Estimates, from a fitted model

Table. ML-estimated Poisson's ratio.
Si2Cu = 0.28
V0.92Nb0.08 [Im-3m, no. 229] = 0.38
Gd2SrIn2O7 = 0.30
Pt2Bi = 0.38
Mn0.2Ti0.8 = 0.32
Dy2BaAl2O7 = 0.25
LiSmF4 = 0.31
VB0.92F0.08 = 0.18
Zr2.45Ni2Sn0.55 = 0.33
Fe2Se3 = 0.27
SrLi2Cd2Ge2 = 0.24
Si23H19N3O2 = 0.25
GdEr2As3 = 0.22
K3Al2P3O12 [Pna21, no. 33] = 0.22
Cs2AsOF5 = 0.31
Tb2Zn3Ni9P7 = 0.29